Output of a DFT surrogate for possibly hypothetical materials

When C vacancy in C6H14N4S2 (space group P-1) is calculated with ML-r2SCAN with HSE06 band edges (remark: further charges may be stable), the transition level ε(0/−1) measured from the VBM is 3.72 eV.
We ran ML-r2SCAN on Ca2Mg8Sc7Si12 (space group Cmmm) and found that its plasma energy ħω_p is 2.16 eV.
When silicon(100) (Fd-3m) covered by neodymium oxide (0001) (P-3m1), fit 2 is calculated with ML-r2SCAN+rVV10 with HSE06 band edges (remark: 4f levels left out), the VBO (Nd<sub>2</sub>O<sub>3</sub> − Si) is -3.08 eV.
When magnesium bromide (0001) (P-3m1) on an antimony(0001) (R-3m) substrate is calculated with ML-r2SCAN+rVV10 (remark: this method failed a lab check), the work of separation (WoS) is 0.23 J m-2.
We ran ML-r2SCAN, quasi-harmonic to first order on HfPtSnV (space group F-43m, no. 216) and found that its mean linear thermal expansion coefficient at 300 K from r2SCAN is 9.2 10⁻⁶/K.
When thorium oxysulfide (001) (P4/nmm) covered by copper cadmium tin sulfide (001) (I-42m) is calculated with ML-r2SCAN+rVV10 with HSE06 band edges, the VBO (Cu<sub>2</sub>CdSnS<sub>4</sub> − ThOS) is 1.17 eV.
When Zr3Ti2Cr3Si4As6Se2 (space group I4mm) is calculated with ML-r2SCAN, the plasma energy ħω_p is 3.07 eV.
We ran ML-HSE06 on B<sub>10</sub>O<sub>17</sub>Sr<sub>2</sub> (space group P-1, no. 2) and found that its optical dielectric constant is 2.52.
We ran ML-r2SCAN+U on Ca2HfWO6 (space group P21/c) and found that its ΔH<sub>f</sub> is -3.16 eV atom⁻¹.
We ran ML-r2SCAN+rVV10 with HSE06 band edges on an iridium oxide (100) (P4<sub>2</sub>/mnm)/boron nitride (110) (F-43m) Schottky contact (remark: this method failed a lab check) and found that its n-type Schottky barrier is 4.20 eV.
When AcCu<sub>2</sub>Ni<sub>3</sub> (space group Pmma, no. 51) is calculated with ML-r2SCAN, the estimated electronic band gap is 0.00 eV.
When GeNiO<sub>6</sub>Ta (space group P4<sub>2</sub>nm, no. 102) is calculated with ML-r2SCAN+U, the electron band mass is 3.2 m0.
We ran ML-r2SCAN with HSE06's shift on amorphous Te<sub>62</sub>Sb<sub>17</sub>As<sub>14</sub>Se<sub>7</sub> (remark: a learned potential made the glass; this method failed a lab check) and found that its estimated Tauc optical gap is 0.60 eV.
When CaMoSrTe<sub>4</sub> (space group P-1, no. 2) is calculated with ML-r2SCAN, the estimated electronic band gap is 0.06 eV.
We ran ML-r2SCAN+rVV10 on the strontium aluminate(100) surface (space group C2/m, no. 12) and found that its ionization energy is 4.62 eV.
When ErCo9Si2 (space group I41/amd) is calculated with ML-r2SCAN, the plasma energy ħω_p is 2.60 eV.
When zinc-site lithium (LiZn) in BaO<sub>7</sub>Si<sub>2</sub>Zn<sub>2</sub> (space group Cmcm, no. 63) is calculated with ML-r2SCAN with HSE06 band edges (remark: further charges may be stable), the transition level ε(0/−1) measured from the VBM is 1.50 eV.
We ran ML-r2SCAN on Cu<sub>4</sub>Ni<sub>6</sub>PdPt<sub>2</sub>Zn<sub>12</sub> (space group Cmmm, no. 65) and found that its plasma energy ħω_p is 5.87 eV.
We ran ML-r2SCAN+rVV10 on monolayer molybdenum ditelluride contacted by PtTe and found that its unrelaxed separation energy per unit area is 0.35 J m-2.
When a film of dizirconium silicide on AlGaN<sub>2</sub>(0001) is calculated with ML-r2SCAN, the interfacial energy σ is -0.41 J m-2.
When silica(01-11) (P3<sub>2</sub>21) covered by lanthanum aluminate (10-14) (R-3c) is calculated with ML-r2SCAN+rVV10 with HSE06 band edges, the VBO (LaAlO<sub>3</sub> − SiO<sub>2</sub>) is 1.37 eV.
We ran ML-r2SCAN+rVV10 with HSE06 band edges on a molybdenum dioxide (10-1) (P2<sub>1</sub>/c)/potassium fluoride (100) (Fm-3m) Schottky contact (remark: this method failed a lab check) and found that its n-type Schottky barrier is 5.06 eV.
We ran ML-r2SCAN on the (0001) surface of LaZr6Hg4 (space group P-6m2) and found that its E<sub>surf</sub> is 1.33 J m-2.
We ran ML-r2SCAN on the nickel diantimonide(010) surface (space group P2<sub>1</sub>/c, no. 14) and found that its work function is 4.64 eV.